These calculated values have been blurred a little, so none is exact

With approximate HSE06, we obtain for As on the C sublattice next to one C atom in an interstitial position in diamond a binding energy (positive if they attract) (As_C(+1) + C_i(+1) → As_C–C_i(+2)) of -0.26 eV.
Calculations on the 0 state of Ar atom at an interstitial site in 3C-SiC with approximate r2SCAN yield a migration barrier (in all three dimensions) of 1.72 eV.
With approximate HSE06, we obtain for a B atom occupying a Si site paired with Ga substituting for Si in zinc-blende SiGe (space group F-43m) (an ordered alloy) (remark: B_Si–Ga_Si(-2) can rearrange into a lower defect; B_Si(-1) can rearrange into a lower defect) a binding energy in the neutral charge state of -0.12 eV.
Calculations on Y at a site normally held by Al paired with Ca occupying one Al site at nearest-neighbour distance in corundum (Al2O3) with approximate HSE06 yield a binding energy, neutral complex from neutral partners of 0.33 eV.
With approximate HSE06, we obtain for Si on the Hf sublattice directly beside a single N atom replacing O in baddeleyite-type HfO2 (remark: N_O–Si_Hf(+5) can rearrange into a lower defect; N_O–Si_Hf(+4) has rearranged away from the named sites) a +5/+4 thermodynamic level (from VBM) of 0.45 eV.
Calculations on migration of interstitial Sn in ZnS (space group F-43m) (zinc-blende, charge 0) with approximate r2SCAN (remark: The lowest form's or the saddle's largest moves, in the smaller cell and then in HSE06, add up to over 0.8 Å, so HSE06's value is less sure) yield a rate-limiting migration barrier (in all three dimensions) of 0.55 eV.
With approximate HSE06, we obtain for a vacant Ga site in the first coordination shell of a single Hf atom replacing Ga in β-Ga2O3 (remark: the host may rearrange around Hf_Ga–v_Ga(+1); Hf_Ga–v_Ga can rearrange into a lower defect) a thermodynamic charge transition level (+1/0) from the valence band of 0.72 eV.
Calculations on the nearest-neighbour pair of substitutional Bi on the Si site and a single H interstitial in diamond cubic Si with approximate HSE06 yield a E_B (neutral) of 1.44 eV.
Calculations on a nearest-neighbor pair of substitutional Y on the Zr sublattice and W in place of one Hf atom in Hf0.5Zr0.5O2 in hafnia's polar orthorhombic form, with Hf and Zr in alternate (001) planes with approximate HSE06 yield a transition level above valence band (-1/-2) of 5.16 eV.
With approximate HSE06, we obtain for N on O's site next to N on O's site in cubic Y2O3 (space group Ia-3) a defect-pair binding energy for N_O(-1) + N_O(-1) → N_O–N_O(-2) of -0.42 eV.
Calculations on substitutional Mg on the Ir sublattice diffusing with a Ir vacancy in Ir (fcc) with approximate r2SCAN yield an activation energy for migration (in all three dimensions) of 2.17 eV.
With approximate HSE06, we obtain for Zr on Sc's site next to a vacancy of Sc in C-type Sc2O3 (remark: the host may rearrange around Zr_Sc–v_Sc(+1)) a binding energy (positive if they attract) (Zr_Sc(+1) + v_Sc(0) → Zr_Sc–v_Sc(+1)) of 0.49 eV.
Calculations on F on O's site next to P on Si's site in α-quartz SiO2 with approximate HSE06 yield an energy gain upon F_O(-1) + P_Si(-1) → F_O–P_Si(-2) of 0.63 eV.
Calculations on a complex of the Si vacancy and a single O vacancy at nearest-neighbour separation in orthorhombic Si2N2O with approximate HSE06 (remark: the host may rearrange around v_O–v_Si(+2); a lower state of v_O–v_Si(+2) may be missing) yield a position of the +2/0 level above the VBM of 1.99 eV.
With approximate HSE06, we obtain for an interstitial H atom next to substitutional Si on the Ga site in zinc-blende GaP a E(+2/0) − E_VBM of 0.79 eV.
Calculations on the nearest-neighbour pair of the V_In defect and Li substituting for Zn in InGaZnO4 (space group P2/m) (an ordered alloy) with approximate HSE06 (remark: Li_Zn–v_In(0) can rearrange into a lower defect; the host may rearrange around Li_Zn–v_In(0); Li_Zn–v_In can rearrange into a lower defect; the host may rearrange around v_In(0)) yield a binding energy (positive if they attract) (Li_Zn(0) + v_In(0) → Li_Zn–v_In(0)) of 0.85 eV.